{"formula": "Ba2La3Ga5", "sg": "Ibam, orthorhombic", "xc": "ML-r²SCAN", "ΔHf [eV atom⁻¹]": -0.6}
{"formula": "Zr3SbS4O17F5", "sg": "P-1, triclinic", "xc": "ML-GW (G0W0@HSE06)", "estimated Eg [eV]": 7.4}
{"formula": "amorphous gallium-germanium-arsenic-tellurium (14 at.% Ga, 11 at.% Ge, 48 at.% As and 27 at.% Te)", "xc": "an ML model of a learned potential", "ρ_mass [g cm⁻³]": 5.0}
{"formula": "PdSe(001)/InGaZnO4(11-20)", "xc": "ML-r2SCAN+rVV10 with HSE06 band edges", "valence-band offset (PdSe minus InGaZnO4) [eV]": 1.4}
{"formula": "GaBF6", "sg": "P-31m, trigonal", "xc": "ML-r2SCAN+rVV10", "estimated Eg [eV]": 7.0}
{"formula": "F-43m AlAs(110) on Pmc21 InGaN2(010) [wurtzite (10-10)]", "xc": "ML-r2SCAN+rVV10 with HSE06 band edges", "valence-band offset (AlAs minus InGaN2) [eV]": 0.8}
{"formula": "YTi2Rh3", "sg": "P4/mmm, tetragonal", "xc": "ML-r²SCAN", "bulk modulus B0 [GPa]": 157}
{"formula": "amorphous Zn22Ge19Se59", "xc": "ML-r2SCAN+rVV10", "remark": "a learned potential made the glass", "modulus of elasticity in tension [GPa]": 26}
{"formula": "Ti5Ru6Al(100)", "sg": "Immm, orthorhombic", "xc": "ML-r²SCAN", "electron work function [eV]": 4.6}
{"formula": "ordered BiCd0.5Zn0.5O2Cl", "sg": "Pm, monoclinic", "xc": "ML-r2SCAN and HSE06", "low-frequency dielectric constant": 17}
{"formula": "SiGe(110) contacted by VSb2", "xc": "ML-r²SCAN", "energy per unit interface area [J/m^2]": 0.9}
{"formula": "CaMg2AgY4", "sg": "R-3m, rhombohedral", "xc": "ML-r²SCAN", "plasma frequency [eV]": 2.6}